Compound  Space group  System  Functional  Remark  Result
In$_2$O$_3$–MgO–P$_2$O$_5$ glass (45.6 mol% In$_2$O$_3$, 40 mol% MgO, 14.4 mol% P$_2$O$_5$)  -  -  ML-r2SCAN with HSE06's shift  a learned potential made the glass; this method failed a lab check  estimated optical gap E$_{opt}$ from Tauc extrapolation 3.08 eV
Nd-Ga compound NdGa$_2$  #63  pair of Ga_Nd and Nd_Ga antisite defects, charge: 0  ML-r2SCAN  -  total energy change on exchanging the positions of two nearby atoms 3.67 eV